Surrogate-model predictions

- beta-Ga2O3 in C2/m, no. 12, W_Ga-Cl_i complex: ML-HSE Eb (W_Ga^{+} + Cl_i^{+} -> (W_Ga–Cl_i)^{2+}, isolated defects minus complex) 0.15 eV